{"compound": "Ge–Zr–Si–O glass (16.7 at.% Ge, 12.7 at.% Zr, 4 at.% Si and 66.7 at.% O)", "method": "ML-r²SCAN+rVV10", "remark": "a learned potential made the glass", "material density [g/cm3]": 4.3}
{"compound": "Bi₂RuO₅", "space_group": "Immm, #71", "method": "ML-r²SCAN", "bulk modulus [GPa]": 129}